Estimates for ideal, clean interfaces

Ta₂Si(101) (I4/mcm) on an Ir₃Si(101) (I4/mcm) substrate
functional: estimated r²SCAN+rVV10
work of separation: 5.23 J/m²

TiSe(10-10) (P6₃/mmc) on a Sr₂PdO₃(001) (Immm) substrate
functional: estimated r²SCAN+rVV10
remark: this method failed a lab check: work of separation
work of separation: 0.36 J/m²

SrF₂(110) (Fm-3m) on an YPtSb(110) (F-43m) substrate
functional: estimated r²SCAN+rVV10
work of separation: 0.76 J/m²

Ta₃Al₂C(100) (P4₁32) on a PdGa(100) (P2₁3) substrate
functional: estimated r²SCAN+rVV10
work of separation: 3.49 J/m²

Cr₃Si(111) (Pm-3n) on an AlInN₂(010) (Pmc2₁) [wurtzite (10-10)] substrate
functional: estimated r²SCAN+rVV10
remark: this method failed a lab check: work of separation
work of separation: 3.8 J/m²

P63/m Nb3Te4(10-10) on Cmcm Pd3S(001)
functional: estimated r²SCAN+rVV10
work of separation: 1.92 J/m²

Ni(100) (Fm-3m) on a SiGe(110) (F-43m) substrate
functional: estimated r²SCAN+rVV10
remark: this method failed a lab check: work of separation
work of separation: 3.76 J/m²

Im-3m W(110) on P21/c TaON(111)
functional: estimated r²SCAN+rVV10
remark: this method failed a lab check: work of separation
work of separation: 2.92 J/m²